Formula  Theory  Remark  Effective work function [eV]
a-Al2O3–crystalline Mo3WC4 interface, with 7 interfacial O atoms per nm²  ML-DFT (r2SCAN)  a learned potential made the glass; this method failed a lab check  4.9